Surrogate-model predictions

| crystal | method | remark | work of separation [J/m²] |
|---|---|---|---|
| copper(I) chloride (110) grown on sodium tetrafluoroaluminate (010) | surrogate r2SCAN+rVV10 | - | 0.2 |
| cubic copper(I) iodide (110) grown on InGaAs2(112) [zincblende (110)] | surrogate r2SCAN+rVV10 | - | 0.9 |
| potassium trisulfide (100) grown on thallium bismuth sulfide (0001) | surrogate r2SCAN+rVV10 | - | 0.2 |
| Zr3Te(100) grown on cubic tantalum nitride (100) | surrogate r2SCAN+rVV10 | - | 2.3 |
| CdZnTe2(001) [zincblende (100)] grown on cesium bromide (110) | surrogate r2SCAN+rVV10 | - | 0.4 |
| monoclinic HZO(001) [ferroelectric hafnia (100)] grown on aluminum fluoride (01-12) | surrogate r2SCAN+rVV10 | - | 1.8 |
| tin diselenide (0001) grown on barium hydride iodide (001) | surrogate r2SCAN+rVV10 | - | 0.2 |
| magnesium(0001) grown on trititanium aluminide (0001) | surrogate r2SCAN+rVV10 | - | 2.4 |
| ErMg(100) grown on magnesium stannide (110) | surrogate r2SCAN+rVV10 | this method failed a lab check: work of separation | 1.7 |
| tin(100) grown on potassium hexafluorosilicate (110) | surrogate r2SCAN+rVV10 | this method failed a lab check: work of separation | 0.2 |
| copper(100) grown on LaZn(110) | surrogate r2SCAN+rVV10 | - | 2.6 |
| hafnium diboride (10-11) grown on holmium arsenide (100) | surrogate r2SCAN+rVV10 | - | 1.8 |